Values estimated by a neural network for possibly hypothetical materials (not first-principles results).

Q: What does ML-DFT (r2SCAN) give for tetragonal Mo<sub>3</sub>Ti<sub>4</sub> (P4mm, no. 99)?
A: The formation energy per atom is -0.04 eV/atom.

Task: estimate the ML-DFT (r2SCAN) result for the interface between crystalline Ta<sub>3</sub>NbC<sub>4</sub> and amorphous Al<sub>2</sub>O<sub>3</sub>, interfacial oxygen 4.5 nm⁻² (remark: a learned potential made the glass; this method failed a lab check).
Answer: effective work function 4.15 eV

Q: What does ML-DFT (r2SCAN) give for a dilute Sn solute in Al (Fm-3m)?
A: The enthalpy of solution from the pure element is 1.14 eV.

Task: estimate the ML-r2SCAN+U+rVV10 result for MnSr<sub>2</sub>Si<sub>2</sub>O<sub>7</sub> melilite (absolute temperature 300 K).
Answer: κ<sub>L</sub> (isotopically pure) 1.72 W/m·K

Q: What does ML-r2SCAN+rVV10 with HSE06 band edges give for N on the Se site in trigonal Cu<sub>2</sub>BaGeSe<sub>4</sub> (P3<sub>1</sub>21, no. 152) (remark: further charges may be stable)?
A: The E(0/−) - E<sub>VBM</sub> is 0.32 eV.

Task: estimate the ML-r2SCAN+rVV10 result for the Ir(001)/V-terminated aluminium diboride-structured VB<sub>2</sub>(0001) interface (remark: this method failed a lab check).
Answer: work of separation 6.59 J m-2

Q: What does ML-r2SCAN with HSE06's shift give for glassy 46B<sub>2</sub>O<sub>3</sub>-54SiO<sub>2</sub> (mol%) (remark: a learned potential made the glass; this method failed a lab check)?
A: The estimated Tauc gap is 8.16 eV.

Task: estimate the ML-r2SCAN+rVV10 result for the (010) surface of Sr2SiSe4 (P21/m).
Answer: surface energy σ 0.43 J m-2

Q: What does ML-r2SCAN+rVV10 give for P63/mmc Hf(10-11) on Fm-3m Cu(110), fit 4 (remark: this method failed a lab check)?
A: The work of separation is 3.85 J m-2.

Q: What does ML-r2SCAN with HSE06 band edges give for Rb on the Sr site in orthorhombic Sr<sub>2</sub>YC<sub>2</sub>O<sub>6</sub>F<sub>3</sub> (Pbcn, no. 60) (at the defect's most favorable μ limit) (remark: further charges may be stable)?
A: The midgap formation energy is -0.56 eV.

Task: estimate the ML-DFT (r2SCAN) result for Ag in dilute solid solution in A15 tungsten.
Answer: enthalpy of solution from the pure element 2.36 eV

Task: estimate the ML-r2SCAN+rVV10 with HSE06 band edges result for WSi<sub>2</sub>N<sub>4</sub> monolayer/RuAl(110) (remark: this method failed a lab check).
Answer: n-type barrier height 1.25 eV

Task: estimate the ML-hybrid DFT (HSE06) result for BaAlUO5 (P21).
Answer: estimated energy gap 3.95 eV

Task: estimate the ML-r2SCAN+D3 result for glassy Si<sub>18</sub>S<sub>7</sub>Te<sub>75</sub> (remark: a learned potential made the glass).
Answer: energy of formation 0.01 eV/atom

Task: estimate the ML-DFT (r2SCAN) result for the interface between CuHf and amorphous Al<sub>2</sub>O<sub>3</sub>, interfacial oxygen 7 nm⁻² (remark: a learned potential made the glass).
Answer: unrelaxed work of adhesion 3.18 J m-2

Q: What does ML-DFT (PBEsol) give for triclinic Cd<sub>2</sub>Zr<sub>5</sub>C<sub>3</sub> (P-1, no. 2)?
A: The ρ(300 K) is 43.2 uOhm cm.

Task: estimate the ML-DFT (r2SCAN) result for orthorhombic GaLa<sub>3</sub>Ba<sub>4</sub> (Pmm2, no. 25).
Answer: estimated energy gap 0.00 eV

Q: What does an ML model of the study of adsorption in HSE06 (starting from r2SCAN+rVV10's structures) give for the (001) surface of CdBi2O (P2/m)?
A: The HSE06-calculated sulfur adsorption energy ΔE_S is 0.10 eV.

Task: estimate the ML-r2SCAN+rVV10 with HSE06 band edges result for WSi<sub>2</sub>N<sub>4</sub> monolayer/IrTe<sub>2</sub> (remark: this method failed a lab check).
Answer: n-type barrier height 1.99 eV

Q: What does ML-hybrid DFT (HSE06) give for orthorhombic CuMn<sub>7</sub>Na<sub>14</sub>Si<sub>7</sub>O<sub>29</sub> (Cmc2<sub>1</sub>, no. 36)?
A: The high-frequency dielectric constant is 2.71.

Q: What does ML-DFT (r2SCAN) give for orthorhombic PdNi<sub>2</sub>Sc<sub>2</sub> (Immm, no. 71)?
A: The intraband plasma frequency is 3.98 eV.

Task: estimate the ML-DFT (r2SCAN) result for an Y<sub>5</sub>Ge<sub>3</sub>/N-terminated diamond(110) stack.
Answer: interfacial energy σ 4.42 J m-2

Task: estimate the ML-r2SCAN with HSE06's shift result for amorphous Ta49Te22Nb19Ti10 oxide (remark: a learned potential made the glass; this method failed a lab check).
Answer: estimated Tauc gap 4.09 eV

Task: estimate the ML-DFT (r2SCAN) result for triclinic ordered SrZr<sub>1.5</sub>Ti<sub>1.5</sub>B<sub>4</sub>O<sub>17</sub> (P-1, no. 2).
Answer: valence-band hole effective mass 14.0 m_e